glassy Ge₅₃Te₃₀Se₁₇; ML-DFT (r2SCAN) (remark: a learned potential made the glass); zero-frequency dielectric constant: 28
Na₂SrSi₅O₁₂ (space group P2/c, No. 13), Al-on-Sr substitution (AlSr); ML-DD-RSH-CAM (remark: further charges may be stable); acceptor level (0/-1) above Ev: 7.8 eV
MgPdF₆(011̄2) [R3̄]/CaMg₂Sb₂(101̄1) [P3̄m1] interface; ML-r²SCAN+rVV10 with HSE06 band edges; VBM of the film relative to the substrate: -3.6 eV
Sn2S4F (space group P2); ML-r²SCAN+rVV10; enthalpy of formation: -0.8 eV/atom
Zr (space group P6₃/mmc, No. 194), dilute Sn dopant; ML-DFT (r2SCAN); dissolution energy from the elemental solute: -1.3 eV
K₂Fe₃AgSe₆O₂₄ (space group C2/m, No. 12); ML-hybrid DFT (HSE06); predicted E_gap: 2.3 eV
Ta₂Zn₂GaNO₇ (space group Pca2₁, No. 29); ML-DFT (r2SCAN); hole mass: 3 m_0
Zn₃O₂(112) surface (space group I4/mmm, No. 139); ML-DFT (r2SCAN); surface energy: 0.5 J/m²
amorphous Ge26S74; ML-r²SCAN+D3 (remark: a learned potential made the glass); formation energy per atom (ΔEf): -0.2 eV/atom
Sc₂GaV₂O₈ (space group C2/m, No. 12); ML-DFT (r2SCAN); electron effective mass: 5 m_0
VCoSn (space group F-43m); ML-DFT (r2SCAN); bulk modulus B: 155 GPa
Y₂AuAs₂ (space group P6₃mc, No. 186); ML-r²SCAN+rVV10; shear modulus: 41 GPa
Ge with an amorphous Y₀.₇Zn₀.₃O₁.₃₅ overlayer; ML-r²SCAN with hybrid band edges (remark: a learned potential made the glass; this method failed a lab check); electron tunneling barrier: 1.9 eV
Zr₁₅Ta₄SiO₃₈(011) surface (space group I222, No. 23), from the bulk band edges; ML-DFT (r2SCAN); ionisation energy: 3.9 eV
Cu₃Hf–amorphous HfSiO₄ interface; ML-DFT (r2SCAN) (remark: a learned potential made the glass; this method failed a lab check); effective work function of the metal on the dielectric: 4.1 eV
WSn₂(131̄) surface (space group C2/c, No. 15); ML-DFT (r2SCAN); surface energy: 1.0 J/m²